In place of calculations or measurements, all entries below give a machine-learned model's estimate of what the named method would yield. Some random noise has been added.

Density functional theory with ML-estimated r2SCAN+rVV10 puts the interfacial work of separation (both surfaces relaxed, impurity retained by the one that binds it more strongly) for the Pd(111)/baddeleyite-type ZrO2(111) interface with 8.1e14 atoms/cm² of O (remark: this method failed a lab check: a work of adhesion's change between two substrates) at 0.9 J/m².
In ML-estimated r2SCAN, the solute segregation energy (energy with the dopant at its preferred interface site less that with it in the semiconductor) associated with ScB2 on Si(001) with an interstitial Zn atom at the interface (remark: an idealized interface) is -1.5 eV.
The predicted work of separation for the Sn(100)-on-polar orthorhombic hafnia-type ZrO2(110) interface carrying 5.4 atoms/nm² of C (remark: this method failed a lab check: a work of adhesion's change between two substrates), using ML-estimated r2SCAN+rVV10, is about 0.63 J/m2.
Entry for the V_Ge defect as a nearest neighbour of Sc at an interstitial site in SiGe (F-43m) (remark: all defects neutral): ML-estimated HSE06 defect-defect binding energy = 2.6 eV.
For reference, the ML-estimated HSE06 neutral binding energy (referenced to the two isolated neutral defects, positive if pairing is favoured) for Ba occupying one Ge site immediately neighbouring S occupying one Ge site in germanium is 2.79 eV.
Going by ML-estimated r2SCAN, the work of adhesion (energy per area to part the interface into relaxed surfaces, leaving the impurity where the energy is lower) for Pb(001) deposited over 1.12 ML of O on Ta-ended aluminium diboride-type TaB2(0001) (remark: not checked against measurements) should be about 0.7 J/m².
The segregation energy (energy change on moving the dopant from inside the semiconductor to its most stable interface site) obtained with ML-estimated r2SCAN for Ni at an interstitial site at the plane of contact between NbB2 and Si(110) (remark: an idealized interface) is -2.0 eV.
For the binding energy (energy released when two neutral defects form a neutral pair) of a pair of adjacent defects in BAs comprising substitutional Cd on the B site and the Ta interstitial, ML-estimated HSE06 yields 1.5 eV.
If you need the complex binding energy (sum of the two neutral formation energies minus that of the neutral pair) for a pair of adjacent defects in La2O3 comprising one Ba atom in place of a host La atom and the Ge-on-La substitution, ML-estimated HSE06 gives 4.0 eV.
Modelling Al at a site normally held by Ge next to Al occupying one Ge site in SiGe (F-43m) with ML-estimated HSE06, one finds that the pair binding energy (energy of the isolated neutral defects minus that of the neutral pair) is 0.3 eV.
The predicted binding energy (drop in energy from two distant neutral defects to one neutral pair) for an interstitial Zn atom as a nearest neighbour of Br on the O sublattice in hafnon, HfSiO4, using ML-estimated HSE06, is about -1.0 eV.
Method: ML-estimated r2SCAN; property: segregation energy per atom (most stable interface position minus a position inside the semiconductor); structure: the Ta interstitial at the interface of Si(001) with an overlayer of Ta (remark: an idealized interface); value: about -2.8 eV.
Entry for vanadium at an interstitial site at the ZrIr3 (relaxed from COD 1523584)/SiGe(001) interface (remark: an idealized interface): ML-estimated r2SCAN segregation energy (dopant energy at the best interface site minus that inside the semiconductor) = -2.16 eV.
We consider Nb(110) on Ta2C(01-11) (anti-CdI2 structure) with Mn impurities at 1.4e15 cm⁻² between them (remark: not checked against measurements), for which the ML-estimated r2SCAN work of separation (relaxed separated slabs minus the joined interface, per unit area, with the impurity on its preferred side) is 4.92 J/m2.
